Rough figures, taken from calculations and perturbed at random.

For a Σ19(331) grain boundary in Co with N at interstitial site 1, the grain boundary segregation energy per defect at the approximate DFT-r2SCAN level of theory is about -0.9 eV.
Note that the approximate DFT-r2SCAN grain boundary segregation energy per defect for a Σ5(310) grain boundary in Mo with C in hole 1 and C in hole 3 and S for its roomy atom and S for its tight atom, in a 3-fold cell is about -1.36 eV.
Note on a (11-22) grain boundary in Ru with S in hole 1: grain boundary segregation energy per defect with approximate LDA (VASP, on a learned potential's structure) is about -1.2 eV.
We consider a Σ19(331) grain boundary in Co with substitutional B at the loose site, for which the approximate DFT-r2SCAN grain boundary segregation energy per defect is about -0.58 eV.
Turning to the ruthenium (10-15) grain boundary co-doped with carbon (interstitial site 3) and oxygen (tight substitutional site), the approximate r²SCAN (Ansatz, on a learned potential's structure, mesh ang: 32) grain boundary segregation energy per defect amounts to -1.4 eV.
In this work, the grain boundary segregation energy per defect for a Σ7(123) grain boundary in Cu with O in hole 2 at the approximate r²SCAN (VASP, on a learned potential's structure, cutoff ev: 450, mesh ang: 32) level is about -0.75 eV.
The grain boundary segregation energy per defect obtained with approximate DFT-r2SCAN for the Ru (11-24) grain boundary with S at interstitial site 3 is about -2.9 eV.
If approximate LDA (Quantum ESPRESSO, on a learned potential's structure, mesh ang: 32) is used for a Σ3(110) twist grain boundary in Mo with S substituted at the loose site, the resulting grain boundary segregation energy per defect is about -0.67 eV.
Note that the approximate r²SCAN (Ansatz, on a learned potential's structure, mesh ang: 32) grain boundary segregation energy per defect for the Ru (10-13) GB decorated with S on the contracted substitutional site is -0.85 eV.
Note on a Σ17(410) copper grain boundary with sulfur replacing the host atom at the roomy site: grain boundary segregation energy per defect with approximate DFT-r2SCAN is -0.7 eV.
The approximate LDA (VASP, on a learned potential's structure, mesh ang: 32) number for the grain boundary segregation energy per defect of a Σ7(123) grain boundary in Ir with P in hole 2 and C in hole 3 is -0.63 eV.
